Task: estimate the ML-r2SCAN result for MgIn on 4H-SiC(0001).
Answer: interfacial energy γ 1.4 J/m²

Task: estimate the ML-r2SCAN+rVV10 result for melt-quenched amorphous Si$_{33.3}$B$_{9.4}$O$_{10.3}$N$_{47}$ (remark: a learned potential made the glass).
Answer: Young's modulus 215 GPa